Machine-learning estimates, not calculations

At the ML-predicted DFT-HSE06 level, a nearest-neighbor Te_O–Sr_Hf pair in m-HfO2 (remark: shallow levels aren't counted) shows a transition level above valence band (0/-2) of 2.6 eV.